Calculated results with some random noise added

polar orthorhombic HfO2, complex of substitutional La on the Hf sublattice and Ta at a Hf site; approximate HSE06 (remark: some electrons of La_Hf–Ta_Hf(-4) may be the host's own; La_Hf–Ta_Hf(-4) may not be converged); location of ε(-3/-4) above the valence band edge 5.55 eV